Approximate values from a learned model (not simulated directly).

With ML-r2SCAN with HSE06 band edges, we obtain for Ca on Cu's site in CuCa(CO3)2 (P21/m) (remark: further charges may be stable) a (+/0) donor level above the valence band of 1.69 eV.
With ML-hybrid DFT (HSE06), we obtain for MgNi3V8O28 (R-3) a predicted energy band gap of 1.84 eV.
Calculations on Ni₂PdCuN (P4/mmm, no. 123) with ML-hybrid DFT (HSE06) yield a predicted energy band gap of 0.00 eV.
With ML-r2SCAN+rVV10 with HSE06 band edges, we obtain for the Ta₂O₅ (110)–Sb (0001) interface an n-SBH of 2.42 eV.
With ML-DFT (r2SCAN), we obtain for titanium nickel tin (F4̄3m, no. 216) an electronic dielectric constant of 22.2.
Calculations on Ti₂TaGaC₂ (P6₃/mmc, no. 194) with ML-r2SCAN, quasi-harmonic to first order yield a direction-averaged linear expansion coefficient α_L(300 K) computed with the r2SCAN functional of 6.5 ppm/K.
Calculations on V10CSb6 (P-31m) with ML-DFT (r2SCAN) yield a plasma frequency ω_p of 1.57 eV.
With ML-r2SCAN+rVV10, we obtain for Ca₄Bi₂N (I4/mmm, no. 139) a modulus of elasticity in shear of 25.3 GPa.
With ML-DFT (r2SCAN), we obtain for a-ZrO₂ with a largely disordered LaRe overlayer (remark: a learned potential made the glass) a rigid work of separation of 4.12 J/m^2.
Calculations on BaSr₂Ga₂O₂H (I4/mmm, no. 139) with ML-DFT (r2SCAN) yield a modulus of elasticity in shear of 33.3 GPa.
Calculations on LaScPd₂ZnTe (P4̄m2, no. 115) with ML-DFT-PBEsol yield a modulus of elasticity in shear of 24.5 GPa.
Calculations on a Pt₂Te₃ contact on GaN (0001) with ML-DFT (r2SCAN) yield a specific interfacial energy of 1.52 J/m^2.
Calculations on amorphous Si70Mg16Ti14 oxide with an ML model of a learned potential yield a mass per unit volume of 2.42 g/cc.
With ML-DFT (r2SCAN), we obtain for a neutral Se vacancy in CoTeSe (P213) (Se-rich) a formation energy E_f of 1.77 eV.
Calculations on Nb4RuPt3 (Pmmm) with ML-DFT (r2SCAN) yield a plasma frequency ω_p of 6.41 eV.
Calculations on a v_Bi⁰ center in La₅AgAlBi (Fmmm, no. 69) (Bi-rich) with ML-DFT (r2SCAN) yield a formation energy E_f of 3.66 eV.